Surrogate-model predictions for known or invented materials (not calculations):

ML-r2SCAN gives Ba3CaMg4F16 [Pmm2, orthorhombic] a zero-point vibrational energy (ZPVE) of 48.5 meV per atom.

ML-r2SCAN+U+rVV10 predicts that RbCr4CoCl15 [Fmmm, orthorhombic] has a zero-point vibrational energy (ZPVE) of 36.4 meV per atom.